README: all listed values are machine-learned estimates of what the stated method would give and should not be cited as calculations or measurements. Some random noise has been added.

Based on ML-predicted r²SCAN+rVV10, the work of separation after relaxation for Ru(0001) deposited over 7.1e14 atoms/cm² of B on LaAlO3(10-10) (remark: this method failed a lab check: a work of adhesion's change between two substrates) is estimated at about 2.0 J/m2.
Density functional theory with ML-predicted HSE06 hybrid DFT puts the E_bind (positive means attraction) for neutral defects for the Ge_Si-Mg_Si complex in diamond cubic Si at about 0.46 eV.
The complex binding energy for neutral defects (energy released on pairing) that ML-predicted HSE06 hybrid DFT assigns to the P_Zn–Na_i pair in B4 ZnO is about 1.29 eV.
The ML-predicted HSE06 hybrid DFT result for the binding energy (positive if they attract) (between neutral defects) of the complex formed by an interstitial hafnium atom and an interstitial vanadium atom in Si (elemental silicon) is 1.24 eV.
Method: ML-predicted r2SCAN meta-GGA; property: work of separation (relaxed separated slabs minus the joined interface, per unit area, with the impurity on its preferred side); structure: the Cu(001)/RuB2(110) interface with a sheet density of 5.7e14 Cl atoms per cm² (remark: not checked against measurements); value: 0.3 J/m2.
The ML-predicted HSE06 hybrid DFT value of the complex binding energy for neutral pair from neutral constituents (positive = bound) for vanadium on Si's site next to interstitial Li in zinc-blende SiGe (F-43m, an ordered alloy) is about 1.0 eV.
For an extra Zn atom between lattice sites in the interfacial region of ScSn2/Si(110) (remark: an idealized interface), the interfacial segregation energy (energy at the preferred interface site, taking the semiconductor interior as zero) expected from ML-predicted r2SCAN meta-GGA is -2.3 eV.
The entry for the Mo interstitial where Y5Si3 (Mn5Si3 type) meets Ge(100) (remark: an idealized interface) records the ML-predicted r2SCAN meta-GGA best-site segregation energy (interface minus semiconductor interior) as about -2.38 eV.
The segregation energy (minimum dopant energy over interface sites minus its energy within the semiconductor) for a single B atom replacing Si sitting between the PtSn film and the Si(111) surface (remark: an idealized interface), according to ML-predicted r2SCAN meta-GGA, is -1.1 eV.
This section concerns platinum incorporated on the titanium sublattice adjacent to the oxygen vacancy in rutile TiO2, whose binding energy for neutral defects (energy cost of separating the pair) in ML-predicted HSE06 hybrid DFT is 2.9 eV.
For the separation energy per unit area (after relaxation, impurity kept on the side that minimizes the energy) for B-ended ScB2(0001) coated with Os(0001), with Cl at a dose of 1.0e15 cm^-2 at the boundary (remark: this method has passed no lab check, and failed one on pairs that react), the ML-predicted r²SCAN+rVV10 value is 0.7 J/m2.
The value we adopt for the ML-predicted HSE06 hybrid DFT binding energy of the complex (> 0 is attractive) for neutral pair from neutral constituents of a defect pair of Si incorporated on the Se sublattice and a vacancy on the W sublattice (Si<sub>Se</sub>–V<sub>W</sub>) in 2H-WSe<sub>2</sub> is about 1.6 eV.
For an interstitial C atom sitting between the Re film and the Si(100) surface (remark: an idealized interface), the bulk-to-interface segregation energy expected from ML-predicted r2SCAN meta-GGA is -3.72 eV.
